A fitted model's guesses for materials that may not exist

Ca4Nb3Ir (R-3m) | ML-r2SCAN | magnetic moment per atom 0.00 Bohr magnetons per atom
RbMnCr2O8 (P-1) | ML-r2SCAN+U and HSE06 | IIR of the strongest band 2782 km/mol